a-Sn$_{25.3}$In$_{7.6}$Ge$_{1.7}$O$_{65.4}$
functional: ML-DFT-r2SCAN
remark: a learned potential made the glass
static dielectric constant ε$_{0}$: 14.8

a-Si$_{15.2}$B$_{11.1}$Al$_{10.7}$O$_{63}$
functional: ML-DFT-r2SCAN
remark: a learned potential made the glass
static dielectric constant ε$_{0}$: 4.51

amorphous gallium-germanium-phosphorus-tellurium (24 at.% Ga, 29 at.% Ge, 10 at.% P and 37 at.% Te)
functional: ML-DFT-r2SCAN
remark: a learned potential made the glass
static dielectric constant ε$_{0}$: 20.6

amorphous Al39Si32Zr29 oxide
functional: ML-DFT-r2SCAN
remark: a learned potential made the glass
static dielectric constant ε$_{0}$: 9.8

amorphous Sn82Al18 oxide
functional: ML-DFT-r2SCAN
remark: a learned potential made the glass
static dielectric constant ε$_{0}$: 13.8

amorphous H53C21Si10O16 at 2.336 g/cm³
functional: ML-DFT-r2SCAN
remark: a learned potential made the glass
static dielectric constant ε$_{0}$: 5.26

amorphous tungsten-hydrogen (84 at.% W and 16 at.% H, 2.238 g/cm3)
functional: ML-DFT-r2SCAN
remark: a learned potential made the glass
static dielectric constant ε$_{0}$: 16.8

a-In$_{25.5}$Si$_{6.9}$Ga$_{6.2}$O$_{61.4}$
functional: ML-DFT-r2SCAN
remark: a learned potential made the glass
static dielectric constant ε$_{0}$: 13.1